Machine-learning estimates, not calculations

Q: What does estimated r2SCAN+rVV10 give for the ScAl3(110)/NiMnSb(110) interface?
A: The separation work is 2.9 J m-2.

Task: estimate the estimated r2SCAN+rVV10 result for the α-MoB-structured WB(110)–Ba(110) interface (remark: this method has passed no lab check, and failed one on pairs that react).
Answer: ideal work of separation (W_sep) 2 J m-2

Task: estimate the estimated r2SCAN+rVV10 result for the ZrN(100)/BaS(100) interface (remark: this method failed a lab check: work of separation).
Answer: separation work 0.8 J m-2

Task: estimate the estimated r2SCAN+rVV10 result for the NiS(11-20)/CuAl2(101) interface.
Answer: separation work 2 J m-2